Calculated results with some random noise added

rutile titania (space group P42/mnm, #136), H_i-Nb_Ti complex by approximate HSE06 (remark: sensitive to the host's soft mode) -> binding energy of the complex (Nb_Ti (q = +1) + H_i (q = +1) -> (Nb_Ti–H_i) (q = +2), > 0 is attractive) -0.22 eV
low quartz (silicon dioxide), N_O-Mg_Si complex by approximate HSE06 (remark: Mg_Si–N_O can rearrange into a lower defect; the host may rearrange around Mg_Si(0)) -> binding energy of the complex (Mg_Si (q = 0) + N_O (q = 0) -> (Mg_Si–N_O) (q = 0), > 0 is attractive) 2.48 eV
monoclinic HfO2 (space group P21/c), In on Hf's site next to Si on Hf's site by approximate HSE06 (remark: the host may rearrange around In_Hf–Si_Hf(+1)) -> binding energy of the complex (In_Hf (q = 0) + Si_Hf (q = +1) -> (In_Hf–Si_Hf) (q = +1), > 0 is attractive) 0.59 eV
diamond cubic Si (space group Fd-3m), Au on Si's site next to B on Si's site by approximate HSE06 -> binding energy of the complex (EF at midgap, > 0 is attractive) -0.27 eV
h-boron nitride (space group P63/mmc, #194), V_N-Mg_B complex by approximate HSE06 -> binding energy of the complex (neutral pair from neutral constituents, > 0 is attractive) 6.16 eV
C (space group Fd-3m), As on C's site next to Mg on C's site by approximate HSE06 -> binding energy of the complex (As_C (q = +1) + Mg_C (q = 0) -> (As_C–Mg_C) (q = +1), > 0 is attractive) 3.29 eV
sinoite (disilicon dinitride oxide), V_N-O_N complex by approximate HSE06 (remark: v_N(0) can rearrange into a lower defect; v_N can rearrange into a lower defect) -> binding energy of the complex (neutral pair from neutral constituents, > 0 is attractive) 3.14 eV
gallium(III) nitride, H_i-Mn_Ga complex by approximate HSE06 -> binding energy of the complex (Mn_Ga (q = -1) + H_i (q = +1) -> (Mn_Ga–H_i) (q = 0), > 0 is attractive) 1.08 eV
monoclinic ZrO2 (space group P21/c), Ge on Zr's site next to Hf on Zr's site by approximate HSE06 -> binding energy of the complex (Ge_Zr (q = -2) + Hf_Zr (q = 0) -> (Ge_Zr–Hf_Zr) (q = -2), > 0 is attractive) 0.27 eV
gallium(III) arsenide, H_i-B_Ga complex by approximate HSE06 -> binding energy of the complex (B_Ga (q = 0) + H_i (q = -1) -> (B_Ga–H_i) (q = -1), > 0 is attractive) 1.04 eV
2H-tungsten diselenide, V_W-P_Se complex by approximate HSE06 (remark: P_Se–v_W(+1) can rearrange into a lower defect; P_Se–v_W can rearrange into a lower defect) -> binding energy of the complex (P_Se (q = 0) + V_W (q = 0) + h⁺ -> (P_Se–V_W) (q = +1), > 0 is attractive) 1.06 eV
cubic boron arsenide, V_As-Si_As complex by approximate HSE06 (remark: Si_As–v_As(0) can rearrange into a lower defect; v_As(+1) can rearrange into a lower defect) -> binding energy of the complex (Si_As (q = -1) + V_As (q = +1) -> (Si_As–V_As) (q = 0), > 0 is attractive) 0.25 eV
4H-SiC (space group P63mc), Cl on C's site next to P on Si's site by approximate HSE06 -> binding energy of the complex (Cl_C (q = -1) + P_Si (q = +1) -> (Cl_C–P_Si) (q = 0), > 0 is attractive) 1.46 eV
bixbyite indium sesquioxide, Zr_In-F_O complex by approximate HSE06 -> binding energy of the complex (F_O (q = +1) + Zr_In (q = +1) -> (F_O–Zr_In) (q = +2), > 0 is attractive) -0.46 eV
monoclinic ordered Hf0.5Zr0.5O2 (space group Pc, #7), Ti_Hf-Mg_Hf complex, an ordered alloy by approximate HSE06 (remark: the host may rearrange around Mg_Hf(0)) -> binding energy of the complex (neutral pair from neutral constituents, > 0 is attractive) 0.17 eV
cubic calcium fluoride (space group Fm-3m, #225), V_F-O_F complex by approximate HSE06 -> binding energy of the complex (O_F (q = -1) + V_F (q = -1) -> (O_F–V_F) (q = -2), > 0 is attractive) -0.58 eV
α-Al2O3 (space group R-3c), Hf on Al's site next to N on O's site by approximate HSE06 (remark: Hf_Al–N_O(+4) may not be converged; N_O(+4) may not be converged) -> binding energy of the complex (EF at the VBM, > 0 is attractive) -1.56 eV
wurtzite AlN (space group P63mc), Ge on Al's site next to Hf on Al's site by approximate HSE06 -> binding energy of the complex (Ge_Al (q = -1) + Hf_Al (q = +1) -> (Ge_Al–Hf_Al) (q = 0), > 0 is attractive) 0.72 eV
cubic yttrium(III) oxide, V_O-F_O complex by approximate HSE06 -> binding energy of the complex (F_O (q = +1) + V_O (q = +2) -> (F_O–V_O) (q = +3), > 0 is attractive) -0.72 eV
indium(III) phosphide, S_P-O_P complex by approximate HSE06 (remark: the host may rearrange around O_P–S_P(0)) -> binding energy of the complex (O_P (q = 0) + S_P (q = +1) + e⁻ -> (O_P–S_P) (q = 0), > 0 is attractive) 0.39 eV
zinc(II) oxide, In_Zn-F_O complex by approximate HSE06 -> binding energy of the complex (neutral pair from neutral constituents, > 0 is attractive) -0.36 eV
monoclinic gallia, Sn_Ga-In_Ga complex by approximate HSE06 -> binding energy of the complex (In_Ga (q = 0) + Sn_Ga (q = +1) -> (In_Ga–Sn_Ga) (q = +1), > 0 is attractive) 0.16 eV
cadmium telluride, P_Te-P_Te complex by approximate HSE06 (remark: the host may rearrange around P_Te–P_Te(0)) -> binding energy of the complex (neutral pair from neutral constituents, > 0 is attractive) 1.16 eV
zircon (ZrSiO4), H_i-H_i complex by approximate HSE06 -> binding energy of the complex (EF at midgap, > 0 is attractive) -0.34 eV
gallium(III) phosphide, V_Ga-O_P complex by approximate HSE06 (remark: v_Ga can rearrange into a lower defect) -> binding energy of the complex (O_P (q = +1) + V_Ga (q = -3) -> (O_P–V_Ga) (q = -2), > 0 is attractive) 2.31 eV
β-Si3N4 (space group P63/m), Ti on Si's site next to a vacancy of Si by approximate HSE06 (remark: Ti_Si–v_Si(0) can rearrange into a lower defect; the host may rearrange around Ti_Si–v_Si(0); Ti_Si–v_Si can rearrange into a lower defect; v_Si can rearrange into a lower defect) -> binding energy of the complex (neutral pair from neutral constituents, > 0 is attractive) -0.03 eV
hexagonal La2O3 (space group P-3m1), Ge on La's site next to a vacancy of La by approximate HSE06 (remark: the host may rearrange around Ge_La–v_La(+1); Ge_La–v_La can rearrange into a lower defect; the host may rearrange around v_La(0)) -> binding energy of the complex (Ge_La (q = +1) + V_La (q = 0) -> (Ge_La–V_La) (q = +1), > 0 is attractive) 1.25 eV
zircon-type hafnium orthosilicate, V_O-V_O complex by approximate HSE06 -> binding energy of the complex (V_O (q = -2) + V_O (q = -2) -> (V_O–V_O) (q = -4), > 0 is attractive) -0.24 eV
germanium, Ga_Ge-B_Ge complex by approximate HSE06 -> binding energy of the complex (B_Ge (q = -1) + Ga_Ge (q = -1) -> (B_Ge–Ga_Ge) (q = -2), > 0 is attractive) -0.57 eV
2H-MoS2 (space group P63/mmc), P on S's site next to a vacancy of Mo by approximate HSE06 (remark: P_S–v_Mo(0) can rearrange into a lower defect; P_S–v_Mo can rearrange into a lower defect) -> binding energy of the complex (neutral pair from neutral constituents, > 0 is attractive) 2.1 eV
2H-tungsten disulphide, V_W-Ta_W complex by approximate HSE06 -> binding energy of the complex (neutral pair from neutral constituents, > 0 is attractive) 0.16 eV
α-stannous oxide (space group P4/nmm, #129), Na_Sn-K_Sn complex by approximate HSE06 -> binding energy of the complex (neutral pair from neutral constituents, > 0 is attractive) -0.63 eV